# Output of a DFT surrogate for materials that may not exist

We ran ML-r²SCAN on AlFeNiMg (F-43m) and found that its unscreened plasma energy of free electrons is 3.22 eV.
When NiCuTe2 (P-1) is calculated with ML-r²SCAN, the unscreened plasma energy of free electrons is 3.75 eV.
When Zn8Al (I4/mmm) is calculated with ML-r²SCAN, the unscreened plasma energy of free electrons is 10.07 eV.
When Al3Cd6H12PdRu3 (Cmcm) is calculated with ML-r²SCAN, the unscreened plasma energy of free electrons is 2.70 eV.
When AgCu8Ga8In7V8 (Pmmm) is calculated with ML-r²SCAN, the unscreened plasma energy of free electrons is 2.58 eV.
We ran ML-r2SCAN+rVV10 on ScAc3Se2S2 (P4/mmm) and found that its unscreened plasma energy of free electrons is 4.19 eV.
We ran ML-r²SCAN on RhNb3Ta4 (P4/mmm) and found that its unscreened plasma energy of free electrons is 5.98 eV.
We ran ML-r²SCAN on ZnAgRu (P4/nmm) and found that its unscreened plasma energy of free electrons is 5.13 eV.
When Ni2TmGe3 (I4/mmm) is calculated with ML-r²SCAN, the unscreened plasma energy of free electrons is 4.36 eV.
When Ga4PtRh3La2 (P-4m2) is calculated with ML-r²SCAN, the unscreened plasma energy of free electrons is 3.97 eV.
When AuCu2Zr3 (P4mm) is calculated with ML-r²SCAN, the unscreened plasma energy of free electrons is 3.47 eV.
We ran ML-r²SCAN on Cu2LaGeN (Cmcm) and found that its unscreened plasma energy of free electrons is 4.30 eV.